Compound  Theory  Remark  Contact angle [degrees]
Pd2Si (11−21) (Fe2P structure)–Au (111) interface  ML-r2SCAN+rVV10  this method failed a lab check  15
Li(110) on LiNbO3(11−20) (lithium niobate structure)  ML-r2SCAN+rVV10  this method failed a lab check  0
Cu3Au(111) on SiO2(110) (rutile structure)  ML-r2SCAN+rVV10  this method failed a lab check  120
HfO2 (111) (baddeleyite structure)–Ga (010) interface  ML-r2SCAN+rVV10  this method failed a lab check  113
Ti-terminated Ti2GaC (0001) (211 MAX structure)–Ir (111) interface  ML-r2SCAN+rVV10  this method failed a lab check  2
MoB (112) (α-MoB structure)–Y (0001) interface  ML-r2SCAN+rVV10  this method failed a lab check  0
MoSi-terminated Mo3Si (001) (A15 structure)–V (110) interface  ML-r2SCAN+rVV10  this method failed a lab check  49
CaZrO3 (001) (orthorhombic perovskite structure)–Pt (111) interface  ML-r2SCAN+rVV10  this method failed a lab check  108
Ti5Si3 (10−10) (Mn5Si3 structure)–Ag (111) interface  ML-r2SCAN+rVV10  this method failed a lab check  22
ReO3 (110) (rhenium trioxide structure)–Ta (110) interface  ML-r2SCAN+rVV10  this method failed a lab check  65
RuB2 (110) (ruthenium diboride structure)–Al (001) interface  ML-r2SCAN+rVV10  this method failed a lab check  1
OsB2 (110) (ruthenium diboride structure)–CuPd (110) interface  ML-r2SCAN+rVV10  this method failed a lab check  22
BeO (10−10) (wurtzite structure)–Ga (010) interface  ML-r2SCAN+rVV10  this method failed a lab check  135
NaTaO3 (001) (orthorhombic perovskite structure)–Sb (0001) interface  ML-r2SCAN+rVV10  this method failed a lab check  90
Sb(0001) on ZnF2(110) (rutile structure)  ML-r2SCAN+rVV10  this method failed a lab check  88
Bi(0001) on Si-ended La2SiO5(010) (X1 oxyorthosilicate structure)  ML-r2SCAN+rVV10  this method failed a lab check  85